Task: estimate the ML-r²SCAN result for GaIn2 in #140.
Answer: bulk modulus B0 46.4 GPa